## AlCrO₄ (Pnc2, orthorhombic)
ML-r2SCAN meta-GGA results
plasma frequency: 0.56 eV

## Ag₃Er₃MnSe₈ (R3̄m, rhombohedral)
ML-r²SCAN+rVV10 results
plasma frequency: 1.04 eV

## Ta₃Pt₈In (P3m1, trigonal)
ML-r2SCAN meta-GGA results
plasma frequency: 2.68 eV

## Zr4Ti4Cu9Pd3 (Cmcm)
ML-r2SCAN meta-GGA results
plasma frequency: 2.32 eV

## CaMgNiGe2 (C2/m)
ML-r2SCAN meta-GGA results
plasma energy in r2SCAN: 3.83 eV

## IrLaY (P4/nmm)
ML-r2SCAN meta-GGA results
plasma frequency: 3.72 eV

## LaCa₃Zn₃ (R3̄m, rhombohedral)
ML-r2SCAN meta-GGA results
plasma frequency: 2.57 eV

## ScHf₃Ge₄ (Pm, monoclinic)
ML-r2SCAN meta-GGA results
plasma frequency: 3.11 eV

## Mn3Be2CuNi4 (P4/mnc)
ML-r2SCAN meta-GGA results
plasma frequency: 4.29 eV

## Sc₄CoRh₂Zn (R3̄m, rhombohedral)
ML-r2SCAN meta-GGA results
plasma frequency: 3.49 eV

## Sr₃Ta₂O₇ (I4/mmm, tetragonal)
ML-r²SCAN, from the Fermi surface results
mean plasma frequency: 3.68 eV

## Mo₂Sb₃P₂ (Cmmm, orthorhombic)
ML-r²SCAN+rVV10 results
plasma frequency: 3.18 eV